Q: What does ML-HSE06 with spin–orbit coupling give for GaAs0.625P0.375/ZnSe on GaAs(110) (remark: this method failed a lab check)?
A: The conduction band offset ΔEc (positive if lower in GaAs0.625P0.375) is -0.1 eV.

Task: estimate the ML-r2SCAN+rVV10 result for amorphous Al–Si–B–O–N (16.8 at.% Al, 13.6 at.% Si, 10.7 at.% B, 40.1 at.% O and 18.9 at.% N) (remark: a learned potential made the glass).
Answer: Young's modulus E 129 GPa

Task: estimate the ML-r2SCAN result for orthorhombic W20Ge11 (Amm2).
Answer: formation energy from the elements 0.1 eV atom⁻¹

Task: estimate the ML-r2SCAN result for TcSb on amorphous SiO2 (remark: a learned potential made the glass; this method failed a lab check).
Answer: metal gate effective work function 4.5 eV

Q: What does ML-r2SCAN+rVV10 with HSE06 band edges give for P63/mmc MnAs(10-10) on C2/m Gd3BiO3(100) (remark: this method failed a lab check; 4f levels left out)?
A: The Schottky barrier Φn is 1.0 eV.

Q: What does ML-r2SCAN give for La6Sb4O12Se3 (Fd-3m)?
A: The predicted bandgap is 1.3 eV.

Q: What does ML-r2SCAN give for RaSr3Zr4O12 (Pm)?
A: The electronic contribution to the dielectric constant is 4.3.

Task: estimate the ML-HSE06 result for ZnMg2N2 (R-3m).
Answer: formation energy from the elements -0.5 eV atom⁻¹